Provenance: each value below was estimated by a machine-learned model emulating the named method, and none was calculated or measured. Some random noise has been added.

This section concerns a vacancy left by a missing N atom and a single Ti interstitial in adjacent positions in the bulk hexagonal BN lattice, whose pair binding energy (neutral charge states, negative if unbound) in ML-HSE06 is 3.22 eV.
In the case of one Re atom in place of a host Mo atom next to Ta at a site normally held by Mo in MoS2 (P63/mmc), the pair stabilization energy (energy saved by combining two neutral defects into a neutral complex) from ML-HSE06 is 0.4 eV.
This section concerns HfZrO4 containing N on the O sublattice and a single Si atom replacing O as nearest neighbours, whose pair binding energy (energy of the isolated neutral defects minus that of the neutral pair) in ML-HSE06 is 1.33 eV.
In the ML-HSE06 description of one C atom in place of a host O atom and As on the O sublattice on neighbouring sites in SiO2 (P3221), the neutral-pair binding energy (positive when the pair is more stable than its separate neutral parts) is about 2.3 eV.
In the case of a complex of interstitial vanadium and the Al_i defect at nearest-neighbour separation in La2O3, the pair binding energy (energy of the isolated neutral defects minus that of the neutral pair) from ML-HSE06 is about 0.31 eV.
The pairing energy (isolated neutral defects minus neutral pair, positive if bound) that ML-HSE06 assigns to an extra Au atom between lattice sites as a nearest neighbour of B at a site normally held by In in InP is about 1.52 eV.
Here the binding energy (cost of moving the two defects far apart, all species neutral) for the nearest-neighbour pair of the Zn_i defect and Sc on the Zr sublattice in ZrO2 (P21/c) is given by ML-HSE06 as 5.13 eV.
For the binding energy (drop in energy from two distant neutral defects to one neutral pair) of Ag at an interstitial site next to the Nb_i defect in In0.5Ga0.5As, with In and Ga in alternate (001) planes (the real alloy is mostly random), ML-HSE06 yields about -0.1 eV.
The ML-HSE06 result for the defect-pair binding energy (all species neutral, positive for attraction) of the Fe adatom adjacent to one Pt atom adsorbed on the sheet in monolayer WSe2 is 2.4 eV.
Within ML-HSE06, the neutral-pair binding energy (positive when the pair is more stable than its separate neutral parts) for one Si atom in place of a host O atom with Sn occupying one Cu site as its nearest neighbour in cuprite Cu2O comes to about 0.9 eV.
